Estimated by a model fitted to DFT

ML-estimated r²SCAN run on 4H-SiC [P63mc, No. 186], V_{C}-mediated S_{C} diffusion, q=-2 finished: migration barrier = 4.02 eV
ML-predicted HSE run on anatase TiO2 [I41/amd, No. 141], V_{Ti}-mediated Ca_{Ti} diffusion, q=-6 finished: migration barrier = 2.3 eV